Neural-network predictions for real and hypothetical materials (not first-principles results).

| crystal | symmetry | method | remark | highest-frequency Γ mode without LO–TO splitting [cm⁻¹] |
|---|---|---|---|---|
| Cu4HgMgPb2S8 | C2 | ML-DFT-r2SCAN | without LO-TO splitting | 342 |
| Zn2Ti3O8 | P4_332 | ML-r²SCAN+U | without LO-TO splitting | 760 |
| CdRuO5 | R-3c | ML-DFT-r2SCAN | without LO-TO splitting | 924 |
| MgBi2O4 | P2_1/c | ML-r²SCAN+U | without LO-TO splitting | 635 |
| Ga3In | C2/c | ML-DFT-r2SCAN | without LO-TO splitting | 198 |
| CuMg15O16 | I4/mmm | ML-DFT-r2SCAN | without LO-TO splitting | 621 |
| Li2Ca3Ge2Te4O2 | R-3m | ML-r²SCAN+rVV10 | without LO-TO splitting | 589 |
| CaLaMnTaO6 | P2_1 | ML-r²SCAN+U | without LO-TO splitting | 765 |
| LiMnUF8 | I-4 | ML-r²SCAN+U | without LO-TO splitting | 557 |
| Cd4TeSeS2 | I-42m | ML-r²SCAN+rVV10 | without LO-TO splitting | 269 |
| Ni2MoO6 | Pbcn | ML-PBEsol+U | without LO-TO splitting | 834 |
| MgTa3N4 | I4/mmm | ML-DFT-r2SCAN | without LO-TO splitting | 580 |
| Li3B4O6N | R3 | ML-DFT-r2SCAN | without LO-TO splitting | 1173 |
| Zr2TiGeO8 | Pban | ML-r²SCAN+U | without LO-TO splitting | 812 |
| C22H4F10N4O2 | P-1 | ML-r²SCAN+rVV10 | without LO-TO splitting | 2787 |
| Ba2Sb2O3 | I4 | ML-r²SCAN+rVV10 | without LO-TO splitting | 591 |